crystal & theory & remark & valence offset (film less substrate) [eV] \\
\hline
rhombohedral Sr$_{3}$V$_{2}$O$_{8}$(01$\bar{1}$5)/cubic Gd$_{2}$O$_{3}$(110) & ML-r2SCAN+rVV10 with HSE06 band edges & 4f levels left out & -0.8 \\